# Learned estimates of DFT results for possibly hypothetical materials (not simulated directly)

With ML-r2SCAN+rVV10, we obtain for amorphous 79.5SnO2–15.1Ga2O3–5.4In2O3 (mol%) (remark: a learned potential made the glass) a Young's modulus E of 129 GPa. Calculations on 4H-SiC covered by Zr0.6Ge0.4O2 with ML-r2SCAN with hybrid band edges (remark: a learned potential made the glass; this method failed a lab check) yield an E_c(Zr0.6Ge0.4O2) - E_c(4H-SiC) of 0.62 eV. Calculations on the (010) Li2K2GeO4 surface (space group P-1) (from the bulk band edges) with ML-r2SCAN yield an E_vac − E_VBM of 3.86 eV. With ML-r2SCAN, we obtain for Sr3NiSn3 (space group Pmmm) an enthalpy of formation of -0.60 eV per atom. Calculations on TaPt3 on InGaAs2(001) with ML-r2SCAN yield an interfacial energy σ of 1.03 J/m^2. With ML-r2SCAN, we obtain for AlSb(001) contacted by Nb3In an interfacial energy σ of 0.71 J/m^2. With ML-r2SCAN, we obtain for Sc3TiZn3Sb24Pd13 (space group P-62m) a resistivity ρ at 300 K of 73 μΩ-cm. With ML-r2SCAN with HSE06 band edges, we obtain for a substitutional Tb impurity at the Cu site in CdCu2SiSeS3 (space group Cm) (remark: further charges may be stable; 4f levels left out) a transition level ε(+/0) measured from the VBM of 1.76 eV. With ML-r2SCAN, we obtain for Ca2RbK2F7 (space group I4/mmm) a CBM effective mass of 0.57 m0. Calculations on Cu(111) on RuSi(110) (caesium chloride structure) with ML-r2SCAN+rVV10 (remark: this method failed a lab check) yield a work of separation (WoS) of 3.32 J/m^2. Calculations on a substitutional Li impurity at the Cd site in Mg4CdO5 (space group I-4m2) with ML-HSE06 (remark: further charges may be stable) yield a transition level ε(0/-) measured from the VBM of 0.77 eV. Calculations on ZrTe2/BiOCl monolayer with ML-r2SCAN+rVV10 yield an energy per unit area to separate the interface into unrelaxed slabs of 0.21 J/m^2.